Estimates from a network trained on simulations for materials that may not exist

ML-r2SCAN+rVV10 gives amorphous Ta57Ti30Ge13 oxide (remark: a learned potential made the glass) a Young's modulus of 92 GPa.
ML-DFT-r2SCAN predicts that amorphous Ba60Co23Ni17 (remark: a learned potential made the glass) has a density of 4.88 g/cm³.